Machine-learning estimates, not calculations

- bixbyite Y2O3, Mg_Y-C_i pair: ML-estimated HSE06 neutral-state association energy 3.1 eV
- diamond-cubic Ge, As_Ge-Mn_i complex: estimated HSE06 energy released by the reaction As_Ge(+1) + Mn_i(+1) → As_Ge–Mn_i(+2) -0.15 eV
- rutile SnO2 [P42/mnm], nearest-neighbour pair of P on the O sublattice and the Ca_Sn substitutional defect: ML-HSE06 binding energy of the +3 complex 4.55 eV
- monoclinic ZrO2 [P21/c], substitutional Ta on the Zr site as a nearest neighbour of a single Ta atom replacing Zr: ML-HSE06 binding energy of the complex formed via Ta_Zr(0) + Ta_Zr(0) + e⁻ → Ta_Zr–Ta_Zr(-1) 0.18 eV
- bulk 2H-MoS2, first-neighbour pair formed by the Sb-on-Mo substitution and C at a site normally held by S: surrogate HSE06 Fermi-level-dependent binding energy at mid-gap 0.26 eV
- diamond cubic Si [Fd-3m], Ga in place of one Si atom beside Al replacing a Si atom: ML-predicted HSE06 reaction energy gain for Al_Si(-1) + Ga_Si(-1) + h⁺ → Al_Si–Ga_Si(-1) 0.19 eV
- SiC [P63mc], Y interstitial [+3], 4H: estimated r2SCAN migration barrier 2.48 eV
- sapphire (Al2O3), As_O-Na_Al complex: ML-predicted HSE06 pair binding energy (As_O(0) + Na_Al(-2) → As_O–Na_Al(-2)) 0.41 eV